Estimates for ideal, clean interfaces

R-3m Y2C(0001) on Pm-3m NbO(100); ML-r²SCAN+rVV10; work of separation 2.28 J/m²
Li(110)/Sr-terminated SrSnO3(010); ML-r²SCAN+rVV10 (remark: this method failed a lab check: a work of adhesion's change between two substrates); work of separation 1.09 J/m²
hexagonal BaAgSb(0001) with a hexagonal BaNiO3(10-10) overlayer; ML-r²SCAN+rVV10; work of separation 1.15 J/m²
rhombohedral TlSbTe2(10-14) with a tetragonal FePt(101) overlayer; ML-r²SCAN+rVV10 (remark: this method failed a lab check: work of separation); work of separation 1.78 J/m²
cubic CdSe(100) with a rock-salt LiI(100) overlayer; ML-r²SCAN+rVV10; work of separation 0.51 J/m²
antiperovskite Ti3AlN(110) with a cubic RuAl(110) overlayer; ML-r²SCAN+rVV10; work of separation 4.74 J/m²
cubic MgSe(100) with a cubic Fe4N(111) overlayer; ML-r²SCAN+rVV10 (remark: this method failed a lab check: work of separation); work of separation 1.51 J/m²
orthorhombic FeAl6(001) with a hexagonal Ti2InN(0001) overlayer; ML-r²SCAN+rVV10; work of separation 3.75 J/m²
C49 ZrSi2(001) with a rutile IrO2(110) overlayer; ML-r²SCAN+rVV10; work of separation 3.56 J/m²
L10 NbIr(110) with an orthorhombic CuTe(001) overlayer; ML-r²SCAN+rVV10; work of separation 1.94 J/m²
CuZn(110)/NaF(001); ML-r²SCAN+rVV10 (remark: this method failed a lab check: a work of adhesion's change between two substrates); work of separation 0.36 J/m²
rock-salt KF(100) with an orthorhombic ZrGe2(021) overlayer; ML-r²SCAN+rVV10 (remark: this method failed a lab check: work of separation); work of separation 0.3 J/m²
Pnnm CuSe2(101) on P4/nmm SnO(001); ML-r²SCAN+rVV10 (remark: this method failed a lab check: work of separation); work of separation 0.27 J/m²
TiO2(101) [P4_2/mnm] with a cubic HoTl(111) overlayer; ML-r²SCAN+rVV10 (remark: this method failed a lab check: work of separation); work of separation 2.77 J/m²
V(110)/Al-terminated Ti2AlN(0001); ML-r²SCAN+rVV10 (remark: this method has passed no lab check, and failed one on pairs that react); work of separation 4 J/m²
Pnma Ni2Si(001) on Pnma NiGe(001); ML-r²SCAN+rVV10; work of separation 3.3 J/m²
Im-3m Mo(111) on Fm-3m Rb2PtCl6(111); ML-r²SCAN+rVV10 (remark: this method failed a lab check: work of separation); work of separation 1.56 J/m²
Im-3m Mo(110) on Pnma PtSi(011); ML-r²SCAN+rVV10; work of separation 3.72 J/m²
P-4m2 InGaSb2(100) [zincblende (110)] on Fm-3m LiBr(110); ML-r²SCAN+rVV10; work of separation 0.22 J/m²
trigonal BaMg2P2(10-11) with a tetragonal SrAu2O4(112) overlayer; ML-r²SCAN+rVV10; work of separation 2.44 J/m²
half-Heusler YPtSb(100) with a tetragonal InGaSb2(100) [zincblende (110)] overlayer; ML-r²SCAN+rVV10; work of separation 1.11 J/m²
δ-Ni2Si(100) with a cubic PtAl(110) overlayer; ML-r²SCAN+rVV10; work of separation 3.63 J/m²
fcc Ac(111) with an orthorhombic NiSi(001) overlayer; ML-r²SCAN+rVV10; work of separation 2.68 J/m²
rhombohedral Bi(01-12) with a hexagonal Cd(10-11) overlayer; ML-r²SCAN+rVV10; work of separation 0.86 J/m²
Im-3m Fe(110) on I41/amd Mo2N(100); ML-r²SCAN+rVV10; work of separation 4.08 J/m²
monoclinic MoO2(100) with an orthorhombic NbB(111) overlayer; ML-r²SCAN+rVV10; work of separation 2.64 J/m²
rhombohedral RbNdS2(10-14) with a half-Heusler ZrCoBi(110) overlayer; ML-r²SCAN+rVV10; work of separation 0.88 J/m²
orthorhombic Nb5B6(010) with an α-Pt2Si(100) overlayer; ML-r²SCAN+rVV10; work of separation 4.1 J/m²
cubic ScPt3(110) with a cubic NbC(100) overlayer; ML-r²SCAN+rVV10; work of separation 3.08 J/m²
bcc Ta(111) with a hexagonal ZrB2(10-11) overlayer; ML-r²SCAN+rVV10; work of separation 3.92 J/m²
monoclinic AlNbO4(001) with a cubic SrMg(100) overlayer; ML-r²SCAN+rVV10 (remark: this method failed a lab check: work of separation); work of separation 0.97 J/m²
fcc Rh(111) with a bcc Li(100) overlayer; ML-r²SCAN+rVV10; work of separation 2.94 J/m²